compound & space group & theory & resistivity times mean free path [×10⁻¹⁶ Ω m²] \\
\hline
Al12Sn8As9P6 & R-3m & ML-r2SCAN+rVV10 & 81 \\
YPt2CuSi2 & P-3m1 & ML-DFT (r2SCAN) & 11 \\
MgAg9Zn2 & P4/mmm & ML-DFT (r2SCAN) & 10 \\
Ta5Mg6W & Cmmm & ML-DFT (r2SCAN) & 17 \\
GeRh2NiGa4 & R-3m & ML-DFT (r2SCAN) & 12 \\
La3Ca7Ga4 & C2/m & ML-DFT (r2SCAN) & 72 \\
ordered YCu2Ge1.5Si0.5 & P-4m2 & ML-DFT (r2SCAN) & 16 \\
Ta3SbS8 & P63mc & ML-DFT (r2SCAN) & 33 \\